Machine-learning estimates, not calculations

Task: estimate the ML-r2SCAN+rVV10 result for R-3m Bi4Se3(0001) on P21/c MoO2(100).
Answer: work of separation 0.57 J/m²

Q: What does ML-r2SCAN+rVV10 give for cubic LaRu2(100) on top of cubic SrTiO3(100) (remark: this method failed a lab check: work of separation)?
A: The work of separation is 2.47 J/m².

Q: What does ML-r2SCAN+rVV10 give for C2/c CaGa4O7(100) on R-3c LaAlO3(10-11)?
A: The work of separation is 2.1 J/m².

Task: estimate the ML-r2SCAN+rVV10 result for monoclinic ZnWO4(010) on top of cubic BaSe(100).
Answer: work of separation 0.93 J/m²